Machine-learning estimates, not calculations

At the surrogate r2SCAN+rVV10 level, Pm-3m CuAu3(100) on I4/mmm ZrAl3(101) shows an interface separation energy of 3.4 J m⁻².
At the surrogate r2SCAN+rVV10 level, rhombohedral Ti5Al2C3 (0001)/tetragonal V5Si3 (101) shows an interface separation energy of 4.2 J m⁻².
At the surrogate r2SCAN+rVV10 level, P6/mmm NbB2(11-20) on I4/mmm Ba4As2O(001) (remark: this method failed a lab check: work of separation) shows an interface separation energy of 1.7 J m⁻².
According to surrogate r2SCAN+rVV10, Heusler Co2FeSi (111)/trigonal TiS2 (0001) (remark: this method failed a lab check: work of separation) has an interface separation energy of 2.8 J m⁻².